{"compound": "triclinic Sr4Be2SiGe2As2P6", "space_group": "P-1, triclinic", "system": "substitutional sulfur on the phosphorus site (S_P), growth conditions most conducive to defect formation", "method": "ML-r2SCAN with HSE06 band edges", "remark": "further charges may be stable", "formation energy with Fermi level in mid gap [eV]": 1.19}
{"compound": "CaMgGe", "space_group": "Pnma", "system": "Mn on Ge's site, in the growth that favours it most", "method": "ML-r2SCAN with HSE06 band edges", "remark": "further charges may be stable", "formation energy with Fermi level in mid gap [eV]": 1.01}
{"compound": "orthorhombic dizinc titanate", "space_group": "Imma, orthorhombic", "system": "titanium monovacancy (V_Ti), growth conditions most conducive to defect formation", "method": "ML-r2SCAN with HSE06 band edges", "remark": "further charges may be stable", "formation energy with Fermi level in mid gap [eV]": 3.81}
{"compound": "triclinic ordered Ge0.3125Si0.6875", "space_group": "P1, triclinic", "system": "substitutional indium on the germanium site (In_Ge), growth conditions most conducive to defect formation", "method": "ML-r2SCAN with HSE06 band edges", "remark": "further charges may be stable", "formation energy with Fermi level in mid gap [eV]": 0.92}
{"compound": "trigonal Mg2Ga2Te2S3", "space_group": "P-3m1, trigonal", "system": "substitutional terbium on the magnesium site (Tb_Mg)", "method": "an ML model of the study of a defect (r2SCAN+rVV10, against HSE06's band edges, with one trapped carrier's self-interaction removed)", "remark": "further charges may be stable", "defect's formation energy in mid-gap, under the growth that favours it [eV]": 0.12}
{"compound": "rhombohedral Rb6Al2Te3P6S2", "space_group": "R3m, rhombohedral", "system": "substitutional barium on the phosphorus site (Ba_P), growth conditions most conducive to defect formation", "method": "ML-r2SCAN+rVV10 with HSE06 band edges", "remark": "further charges may be stable", "formation energy with Fermi level in mid gap [eV]": 2.69}
{"compound": "A-type scandium sesquioxide", "system": "substitutional fluorine on the oxygen site (F_O), growth conditions most conducive to defect formation", "method": "ML-r2SCAN with HSE06 band edges", "remark": "further charges may be stable", "formation energy with Fermi level in mid gap [eV]": -1.37}
{"compound": "tetragonal strontium trisulfide", "space_group": "P-42_1m, tetragonal", "system": "substitutional arsenic on the sulfur site (As_S), growth conditions most conducive to defect formation", "method": "ML-r2SCAN with HSE06 band edges", "remark": "further charges may be stable", "formation energy with Fermi level in mid gap [eV]": 1.07}
{"compound": "cubic potassium trifluoromagnesate", "space_group": "Pm-3m, cubic", "system": "substitutional scandium on the magnesium site (Sc_Mg), growth conditions most conducive to defect formation", "method": "ML-r2SCAN with HSE06 band edges", "remark": "further charges may be stable", "formation energy with Fermi level in mid gap [eV]": -1.97}
{"compound": "cubic VRuSb", "space_group": "F-43m, cubic", "system": "substitutional sulfur on the antimony site (S_Sb), growth conditions most conducive to defect formation", "method": "ML-r2SCAN with HSE06 band edges", "remark": "further charges may be stable", "formation energy with Fermi level in mid gap [eV]": 1.73}
{"compound": "monoclinic ordered MgSiAs1.5P0.5", "space_group": "C2, monoclinic", "system": "substitutional tellurium on the arsenic site (Te_As)", "method": "an ML model of the study of a defect (r2SCAN, against HSE06's band edges)", "remark": "further charges may be stable", "defect's formation energy in mid-gap, under the growth that favours it [eV]": 1.07}
{"compound": "Na2AuSb", "space_group": "Cmcm", "system": "Si on Sb's site, in the growth that favours it most", "method": "ML-r2SCAN with HSE06 band edges", "remark": "further charges may be stable", "formation energy with Fermi level in mid gap [eV]": 0.91}